TeCl2F8 (I-4) | ML-DFT (r2SCAN) | electron band mass 3 m0
Sr2V2As4O17 (P21) | ML-DFT (r2SCAN) | electron band mass 10 m0
C6H13Cl2NO2PtMo (P-1) | ML-r²SCAN+rVV10 | electron band mass 10 m0
VPuCrO6 (P4_2nm) | ML-r²SCAN+U | electron band mass 5 m0
AlBi3S6 (Im-3m) | ML-r²SCAN+rVV10 | electron band mass 0.3 m0
MgCs2F4 (I4/mmm) | ML-DFT (r2SCAN) | electron band mass 0.5 m0
Cr3LiNa2Rb4K2Br18 (P6_3/mmc) | ML-r²SCAN+U+rVV10 | electron band mass 6 m0
Cd4PTe2I (Pmn2_1) | ML-r²SCAN+rVV10 | electron band mass 0.13 m0